| Compound | Space group | System | Theory | γ_surf [J/m2] |
|---|---|---|---|---|
| C14H26N4 | P-1 | (1-11) surface | ML-r2SCAN+rVV10 | 0.1 |
| SnMn2Sb | Pnma | (010) surface | ML-DFT-r2SCAN | 0.8 |
| Fe20Si3B6 | Fm-3m | (110) surface | ML-DFT-r2SCAN | 2.5 |
| HfRh2Si | Immm | (015) surface | ML-DFT-r2SCAN | 2.0 |
| Ag6Cu4Sr5Ge5Se20 | Cm | (13-1) surface | ML-DFT-r2SCAN | 0.4 |
| TiTb2O5 | Pnma | (001) surface | ML-r2SCAN+U | 1.2 |
| WTiN2 | Pnma | (101) surface | ML-DFT-r2SCAN | 2.0 |
| In6CaTe10 | C2 | (11-1) surface | ML-r2SCAN+rVV10 | 0.4 |
| IrY3O | Cmcm | (010) surface | ML-r2SCAN+rVV10 | 1.1 |
| HfCu3O4 | P-43m | (311) surface | ML-r2SCAN+rVV10 | 0.8 |
| GeCd2Se3 | Pmc2_1 | (010) surface | ML-r2SCAN+rVV10 | 0.4 |
| RaTeSe2 | Pm | (100) surface | ML-r2SCAN+rVV10 | 0.4 |